# Neural-network predictions for materials that may not exist (not calculations)

Within ML-DD-r²SCANH with spin-orbit coupling, Ti(CN$_2$)$_2$ in Pbcn, No. 60 is found to have a predicted energy gap of 2.77 eV. Ir on SiGe (001) was studied in ML-r²SCAN with HSE06 band edges (remark: this method failed a lab check), where its n-SBH equals 0.80 eV. A (1 0 0) slab of Zn$_2$Cd$_6$HgO$_9$ in P2/c, No. 13 was studied in an ML model of the study of adsorption in HSE06+D4 (starting from r²SCAN's structures), where its ΔE$_{ads}$(CO) at the HSE06-D4 level equals -0.74 eV. a solid solution of tin in silver at a temperature of 400 K was studied in ML-r²SCAN, where its ΔG$_{seg}$ (bulk → GB) equals -0.17 eV. ordered Hg$_{0.5}$Mg$_{0.5}$Te in I$\bar{4}$2d, No. 122 (temperature: 300) was studied in ML-r²SCAN+rVV10, where its lattice contribution to the thermal conductivity at 300 K (directional average, single isotope per element, r2SCAN + BTE) equals 0.75 W/m-K. Within ML-r²SCAN+rVV10, Os (0001) on top of LiCl (001) (rock salt type) (remark: this method failed a lab check) is found to have a W$_{sep}$ of 0.46 J/m². amorphous Nb66Ti29Ni5 oxide was studied in ML-r²SCAN+rVV10 (remark: a learned potential made the glass), where its modulus of elasticity equals 81 GPa. LaPt$_2$Al$_3$ in P6/mmm, No. 191 was studied in ML-r²SCAN, where its free-carrier plasma frequency equals 5.32 eV. Within ML-r²SCAN+rVV10 with HSE06 band edges, Cr$_2$AlC (0001) on CdP$_2$ (110), lattice match 3 (remark: this method failed a lab check) is found to have an n-SBH of 1.00 eV. ordered P$_2$Te$_{1.5}$S$_{1.5}$ in Cm, No. 8 was studied in ML-HSE06, where its predicted energy gap equals 0.71 eV. Within ML-r²SCAN, Gd$_4$V$_2$O$_{11}$ in Cm, No. 8 is found to have a static dielectric constant ε$_0$ of 15.5. The (100) surface of Li2CeB12 in I4/mmm was studied in ML-r²SCAN, where its work function equals 3.94 eV. A dilute Ba impurity in Sb in R$\bar{3}$m, No. 166 was studied in ML-r²SCAN+rVV10, where its solution enthalpy referenced to the pure solute element equals -1.11 eV. amorphous Sn$_{0.82}$W$_{0.11}$Ga$_{0.07}$O$_{2.075}$ was studied in ML-r²SCAN (remark: a learned potential made the glass), where its ε$_s$ equals 14.5. Within ML-r²SCAN, ScGeSbO$_6$ in P4$_2$nm, No. 102 is found to have a hole effective mass m$_p$* of 1.60 m_0. Within ML-HSE06, DyTiO$_3$Cl in C2/m, No. 12 is found to have a high-frequency dielectric constant of 4.00.